Surrogate-model predictions

## 4H-CSi, Cu–P complex (Cu_i–P_C)
ML-estimated HSE results
pair binding energy for (P_C–Cu_i)^2+ from P_C^+ + Cu_i^+ (positive if bound): -0.32 eV

## ferroelectric orthorhombic HfO2, W–Sc complex (W_Hf–Sc_Hf)
ML-HSE results
pair binding energy for (Sc_Hf–W_Hf)^5- from Sc_Hf^- + W_Hf^4- (positive if bound): -0.41 eV